- amorphous 66.7SiO₂-22.2SrO-11.1Sc₂O₃ (mol%): an ML model of a learned potential mass density (ρ) 3.02 g cm⁻³
- a-Sb₂₈Ga₁₅S₅₇: an ML model of a learned potential mass density (ρ) 4.01 g cm⁻³
- amorphous 59.2SiO₂-27.5Al₂O₃-13.4La₂O₃ (mol%): an ML model of a learned potential mass density (ρ) 3.34 g cm⁻³
- amorphous 36.6Al₂O₃-26Ta₂O₅-37.4SiO₂ (mol%): an ML model of a learned potential mass density (ρ) 4.30 g cm⁻³
- amorphous 39Al₂O₃-23.6Ta₂O₅-37.4MgO (mol%): an ML model of a learned potential mass density (ρ) 4.91 g cm⁻³
- amorphous La56Si39Ta5 oxide: an ML model of a learned potential mass density (ρ) 5.11 g cm⁻³
- amorphous As36Sb28Ga8Se28: an ML model of a learned potential mass density (ρ) 5.22 g cm⁻³
- a-Si₀.₆₁Ta₀.₃₉O₁.₃₁₁N₀.₅₈₉: an ML model of a learned potential mass density (ρ) 4.66 g cm⁻³
- a-Si₁₀S₃Te₅₈Se₂₉: an ML model of a learned potential mass density (ρ) 4.83 g cm⁻³
- amorphous Y43Sc32Si25 oxide: an ML model of a learned potential mass density (ρ) 4.16 g cm⁻³
- a-Ge₃₅As₁₆Y₈Se₄₁: an ML model of a learned potential mass density (ρ) 4.70 g cm⁻³
- a-Al₀.₄₅Si₀.₃₈La₀.₁₇O₁.₄₀₃N₀.₁₉₁: an ML model of a learned potential mass density (ρ) 3.46 g cm⁻³
- amorphous 65.6SiO₂-23.3TiO₂-11.1Al₂O₃ (mol%): an ML model of a learned potential mass density (ρ) 2.49 g cm⁻³
- amorphous 66.7SiO₂-24La₂O₃-9.3Y₂O₃ (mol%): an ML model of a learned potential mass density (ρ) 4.36 g cm⁻³
- amorphous 74.7SiO₂-24.2MgO-1Al₂O₃ (mol%): an ML model of a learned potential mass density (ρ) 2.34 g cm⁻³
- amorphous 63SiO₂-26.5MgO-10.5Y₂O₃ (mol%): an ML model of a learned potential mass density (ρ) 3.04 g cm⁻³
- a-Ga₁₅Bi₁₆Ge₆S₆₃: an ML model of a learned potential mass density (ρ) 3.73 g cm⁻³
- amorphous 76.5SiO₂-19.1Ta₂O₅-4.3Y₂O₃ (mol%): an ML model of a learned potential mass density (ρ) 3.92 g cm⁻³
- a-Ge₄₁Ga₅Se₄₇Sc₇: an ML model of a learned potential mass density (ρ) 4.62 g cm⁻³
- a-Sb₁₃Si₁₂Ge₄Se₆₂S₉: an ML model of a learned potential mass density (ρ) 3.94 g cm⁻³
- amorphous As8Si6S86: an ML model of a learned potential mass density (ρ) 2.08 g cm⁻³
- a-Si₃₁Sb₂₃Se₄₆: an ML model of a learned potential mass density (ρ) 3.91 g cm⁻³
- a-Ga₀.₆₈Y₀.₂₉Al₀.₀₃O₁.₀₃₆N₀.₃₀₉: an ML model of a learned potential mass density (ρ) 4.62 g cm⁻³
- a-Sb₂₆Ga₈Mg₈Se₅₈: an ML model of a learned potential mass density (ρ) 4.94 g cm⁻³